These calculated values have been blurred a little, so none is exact

A F–F defect pair (F_i–F_O) in monoclinic InGaZnO4 (indium gallium zinc oxide) (P2/m, monoclinic) (ordered alloy structure) was studied in approximate HSE06 (remark: F_i can rearrange into a lower defect), where its Eb for F_O[+] + F_i[0] -> (F_O–F_i)[+] (isolated defects minus complex) equals 0.23 eV.
Within approximate HSE06, a P–N defect pair (P_Se–N_Se) in 2H-WSe2 (remark: N_Se–P_Se(-2) has its parts in two layers) is found to have a (-/2-) level relative to the valence band maximum of 0.45 eV.
Within approximate HSE06, a Sn–Ca defect pair (Sn_Hf–Ca_Hf) in monoclinic HfO2 is found to have an Eb for Fermi energy at mid-gap (isolated defects minus complex) of 0.05 eV.
A Sr–Si defect pair (Sr_Zr–Si_Zr) in m-ZrO2 was studied in approximate HSE06 (remark: the host may rearrange around Si_Zr–Sr_Zr(0); the host may rearrange around Sr_Zr(0)), where its Eb for Si_Zr[0] + Sr_Zr[0] -> (Si_Zr–Sr_Zr)[0] (isolated defects minus complex) equals 1.38 eV.
Within approximate HSE06, Sr on Hf's site next to Ta on Hf's site in HfZrO4 (Pc) (an ordered alloy) (remark: some electrons of Sr_Hf–Ta_Hf(-5) may be the host's own; Sr_Hf–Ta_Hf(-5) may not be converged; some electrons of Ta_Hf(-3) may be the host's own) is found to have an Eb for Sr_Hf[2-] + Ta_Hf[3-] -> (Sr_Hf–Ta_Hf)[5-] (isolated defects minus complex) of -0.63 eV.
He migration by the interstitial mechanism in ZrN (Fm-3m) (rock-salt) was studied in approximate r2SCAN, where its 3D migration energy barrier Em equals 1.7 eV.
N migration by the interstitial mechanism in Sc2O3 (Ia-3) (bixbyite, charge +3) was studied in approximate r2SCAN, where its 3D migration energy barrier Em equals 0.69 eV.
A vacancy–Na defect pair (V_O–Na_Mg) in rock-salt MgO was studied in approximate HSE06, where its (0/-) level relative to the valence band maximum equals 4.73 eV.
N on O's site next to interstitial H in rhombohedral LaAlO3 (R-3c) was studied in approximate HSE06, where its Eb for Fermi energy at the conduction band edge (isolated defects minus complex) equals 0.08 eV.
A H–vacancy defect pair (H_i–V_Zn) in wurtzite ZnO (P63mc, hexagonal) was studied in approximate HSE06, where its Eb for V_Zn[0] + H_i[+] -> (V_Zn–H_i)[+] (isolated defects minus complex) equals 2.3 eV.
Within approximate HSE06, a H–vacancy defect pair (H_i–V_In) in bixbyite In2O3 (Ia-3, cubic) is found to have an Eb for Fermi energy at the conduction band edge (isolated defects minus complex) of 2.55 eV.
A Mg–Ga defect pair (Mg_Si–Ga_Si) in 4H-SiC was studied in approximate HSE06, where its Eb for Fermi energy at mid-gap (isolated defects minus complex) equals -0.89 eV.
Within approximate HSE06, a Ge–Be defect pair (Ge_Ga–Be_Ga) in monoclinic Ga2O3 is found to have an Eb for Fermi energy at mid-gap (isolated defects minus complex) of 0.47 eV.
Within approximate HSE06, an Y–Hf defect pair (Y_La–Hf_La) in hexagonal La2O3 (P-3m1, trigonal) (remark: a level of Hf_La(0) may be missing) is found to have an Eb for Hf_La[0] + Y_La[0] -> (Hf_La–Y_La)[0] (isolated defects minus complex) of 0.45 eV.
Within approximate HSE06, a Mn–C defect pair (Mn_Ga–C_N) in wurtzite GaN (P63mc, hexagonal) is found to have an Eb for C_N[0] + Mn_Ga[+] -> (C_N–Mn_Ga)[+] (isolated defects minus complex) of 1.88 eV.
A Zr–C defect pair (Zr_Al–C_N) in wurtzite AlN (P63mc, hexagonal) was studied in approximate HSE06, where its (0/-) level relative to the valence band maximum equals 5.45 eV.
C on N's site next to Ti on Si's site in β-Si3N4 (P63/m) was studied in approximate HSE06, where its (0/-) level relative to the valence band maximum equals 1.26 eV.
Within approximate HSE06, a H–Te defect pair (H_i–Te_As) in CuAu-I ordered GaInAs2 (P-4m2, tetragonal) (ordered alloy structure) (remark: the host may rearrange around Te_As–H_i(0)) is found to have an Eb for neutral pair from neutral constituents (isolated defects minus complex) of 0.35 eV.
Within approximate HSE06, a Hf–C defect pair (Hf_Al–C_O) in α-Al2O3 (remark: C_O–Hf_Al(-3) has rearranged away from the named sites; the host may rearrange around C_O–Hf_Al(-3); some electrons of Hf_Al(-2) may be the host's own) is found to have an Eb for Fermi energy at the conduction band edge (isolated defects minus complex) of 0.38 eV.
Within approximate HSE06, Sn on C's site next to interstitial C in C (Fd-3m) (remark: Sn_C–C_i(0) may not be converged) is found to have an Eb for neutral pair from neutral constituents (isolated defects minus complex) of 1.94 eV.
Within approximate HSE06, a vacancy–S defect pair (V_B–S_N) in cubic BN (F-43m, cubic) is found to have an Eb for S_N[+] + V_B[2-] -> (S_N–V_B)[-] (isolated defects minus complex) of 4.04 eV.
Within approximate r2SCAN, Ca-vacancy-assisted migration of Ca-site Si in cubic CaF2 (calcium fluoride) (Fm-3m, cubic) (fluorite-type, net charge 0) is found to have a 3D migration energy barrier Em of 0.92 eV.
Within approximate HSE06, a P–La defect pair (P_Si–La_Hf) in zircon-type HfSiO4 is found to have an Eb for neutral pair from neutral constituents (isolated defects minus complex) of 6.64 eV.
Within approximate HSE06, a vacancy–Li defect pair (V_O–Li_Be) in wurtzite BeO is found to have a (+/0) level relative to the valence band maximum of 4.43 eV.